Estimated by a model fitted to DFT

Crystal, Method, Remark, Work of separation [J m-2]
P63/mmc AlTi4N3(0001) on R-3c TeO3(01-12), estimated r²SCAN+rVV10, this method failed a lab check: work of separation, 10.31
NbP(101) [I4₁md]/CaPtO₃(001) [Cmcm] interface, estimated r²SCAN+rVV10, this method failed a lab check: work of separation, 1.66
PdF₄(100) [Fdd2]/BaNiO₃(101̄0) [P6₃/mmc] interface, estimated r²SCAN+rVV10, -, 1.64
Ti₃SiC₂(0001) [P6₃/mmc]/YH₂(111) [Fm3̄m] interface, estimated r²SCAN+rVV10, -, 2.39
Zr₃GeO₈(101) [I4̄2m]/HfO₂(210) [Pca2₁] interface, estimated r²SCAN+rVV10, -, 3.39
LiPd(0001) [P6̄m2]/MoSi₂(110) [I4/mmm] interface, estimated r²SCAN+rVV10, -, 3.16
TiIr₃(100) [Pm3̄m]/SiGe(110) [F4̄3m] interface, estimated r²SCAN+rVV10, this method failed a lab check: work of separation, 4.42
TmTl(111) [Pm3̄m]/ZrB₂(101̄1) [P6/mmm] interface, estimated r²SCAN+rVV10, -, 2.51
MgAu(100) [Pm3̄m]/BaSiO₃(001) [P2₁2₁2₁] interface, estimated r²SCAN+rVV10, this method failed a lab check: work of separation, 0.71
NaLuS₂(0001) [R3̄m]/Sr₂TiO₄(001) [I4/mmm] interface, estimated r²SCAN+rVV10, -, 0.66
Pt₃Ge(101) [I4/mcm]/Mo₃Al₂C(100) [P4₁32] interface, estimated r²SCAN+rVV10, -, 4.11
NiTe₂(0001) [P3̄m1]/Sn(110) [I4₁/amd] interface, estimated r²SCAN+rVV10, -, 0.72
V₂C(110) [Pbcn]/LaN(100) [Fm3̄m] interface, estimated r²SCAN+rVV10, this method failed a lab check: work of separation, 2.8
CoAl(110) on ζ-Fe2N-type Mo₂C(101), estimated r²SCAN+rVV10, "this method has passed no lab check, and failed one on pairs that react", 3.74
Pm-3m Ba3SnO(100) on P21/c Ca3WO6(010), estimated r²SCAN+rVV10, this method failed a lab check: work of separation, 1.23
Fd-3m LaNi2(100) on Fm-3m Al(100), estimated r²SCAN+rVV10, -, 3.12
Lu₂Si₂O₇(010) [C2/m]/GeO₂(100) [P4₂/mnm] interface, estimated r²SCAN+rVV10, -, 0.64
Pnma Ba3GeO(010) on P-3m1 Ho2O2Se(01-11), estimated r²SCAN+rVV10, -, 1.09
In(001) [I4/mmm]/Ba₂SnO₄(001) [I4/mmm] interface, estimated r²SCAN+rVV10, this method failed a lab check: work of separation, 0.63
Hf₅Te₄(110) [I4/m]/HfSiO₄(110) [I4₁/amd] interface, estimated r²SCAN+rVV10, this method failed a lab check: work of separation, 0.66
Pnnm PtGe2(110) on F-43m GaN(110), estimated r²SCAN+rVV10, this method failed a lab check: work of separation, 1.54
Pm-3m Cu3Au(110) on Pca21 HfO2(210), estimated r²SCAN+rVV10, this method failed a lab check: work of separation, 1.35
ZnCN₂(100) [I4̄2d]/AlO₂H(100) [Pnma] interface, estimated r²SCAN+rVV10, -, 0.54
NiSi₃P₄(100) [I4̄2m]/Ba₄As₂O(001) [I4/mmm] interface, estimated r²SCAN+rVV10, -, 1.08
P63/mmc Tc(0001) on Cmcm ScGe2(010), estimated r²SCAN+rVV10, -, 3.87
YSi₂(001) [I4₁/amd]/KErS₂(0001) [R3̄m] interface, estimated r²SCAN+rVV10, this method failed a lab check: work of separation, 0.32
LaRu₂(110) [Fd3̄m]/RuSb₂(110) [Pnnm] interface, estimated r²SCAN+rVV10, this method failed a lab check: work of separation, 2.54
YPtSb(100) [F4̄3m]/CaTe(100) [Fm3̄m] interface, estimated r²SCAN+rVV10, -, 1.39
Al₂O₃(011̄2) [R3̄c]/TiS₃(101̄) [P2₁/m] interface, estimated r²SCAN+rVV10, -, 0.53
Co₃O₄(100) [Fd3̄m]/Cu₂CdGeSe₄(001) [I4̄2m] interface, estimated r²SCAN+rVV10, -, 1.45
Pm-3m Ca3PN(110) on I4/m Ba2CaWO6(112), estimated r²SCAN+rVV10, -, 0.82
W(100) [Im3̄m]/SrSn(001) [Cmcm] interface, estimated r²SCAN+rVV10, -, 2.33